Estimates, from a fitted model

# ML-estimated bulk modulus [GPa]; ML-estimated melting temperature T_m [kelvin]; ML-estimated Debye temperature Θ_D [kelvin]
Ti2SBr14, 9, 370, 120
B7Cl8, 9, 370, 200
Cr2GeO4, 130, 1740, 500
Ir0.9Os0.1 (space group P63/mmc), 350, 2659, 400
K2Zn(CS3)2, 14, 637, 210
K2Cu10P4PbO23, 80, 1320, 390
Sr3DyRhS6 (space group R-3c), 67, 1729, 290
FeN0.4C0.6O3 (space group R-3c), 100, 1043, 440